Machine-learning estimates, not calculations

crystal	theory	remark	work of separation (WoS) [J m⁻²]
fcc Pd (111) on cubic Cs2SnCl6 (111)	surrogate r²SCAN+rVV10	this method failed a lab check: work of separation	0.56